Estimates, from a fitted model

For each compound: ML-estimated band gap [electronvolts]; ML-estimated Vickers hardness H_V [GPa]
Pd0.4Pt0.6S2 (No. 61) 0.71 2.96
Al0.24Fe1.76O3 2.26 9.0
Ga1.95Cu0.08Se2.92 2.03 3.65
FeK0.6Ag0.4O2 1.91 4.01
LiCdN 1.02 5.2
RbLiGd2Se4 2.79 1.79
H7C5.76V0.24NO2 2.36 2.16
In2Te2.97Tc0.03 0.98 1.78
Bi2Re0.98Te0.02O6 1.86 4.39
Tb1.59Yb1.41Al0.5SnS7 1.54 3.92
Cs0.57Rb0.43SnI3 1.41 0.469
EuBSe3O12 3.31 4.34
Cu2PS3(NbS4) 1.83 2.53
Dy2HgSe4 1.28 1.93
K4Si3Se14 2.22 1.00
RuSb0.1As1.9 0.75 9.0
Sc1.96In0.04S3 2.19 4.33
In2BP1.47V1.53O12 3.43 6.8
BaTlSbS4 2.16 1.02
LuFe0.95Co0.05O3 (No. 161) 1.99 9.2
Ge3Sc2Te2.4S3.6 0.85 1.78
Ca0.13Yb0.87Mg2Bi2 0.22 2.09
TiVCuBi5O13 2.11 4.03
AlBSeS2 3.24 3.84
Rb3.98Cs0.02Hf3S14 2.58 1.72
NbNaS2O7 3.52 3.54
NdY2InSe6 1.44 2.66
INa3O4W 4.46 1.88
Se0.94O0.06 1.89 0.80
K8Ba2As2S9 2.84 1.07
Sr0.6Ba0.4O 4.89 4.20
Bi2Se0.15Te2.85 0.19 0.99